Compound & Symmetry & Method & ε$_{inf}$ \\
\hline
SrBiAlO4 & I4mm & ML-hybrid DFT (HSE06) & 4.70 \\
GeMgO$_4$Zn & Imma, orthorhombic & ML-DFT (r2SCAN) & 3.59 \\